Q: What does ML-HSE06 give for Th vacancy in Ca23ThHfW7O48 in P-1 (remark: further charges may be stable)?
A: The transition level above valence band (0/-1) is 1.60 eV.